Surrogate-model predictions

HoTl(110) on Ca2Ga2O5(010) by ML-r2SCAN+rVV10 (remark: this method failed a lab check: work of separation) => work of interfacial separation 2.53 J/m2
Cu(110) on Ti6O(10-10) by ML-r2SCAN+rVV10 => work of interfacial separation 4.35 J/m2